A fitted model's guesses for known or invented materials.

## Si$_{0.89}$Sc$_{0.11}$O$_{1.41}$N$_{0.35}$ glass
ML-r²SCAN results
remark: a learned potential made the glass
formation energy: -2.54 eV/atom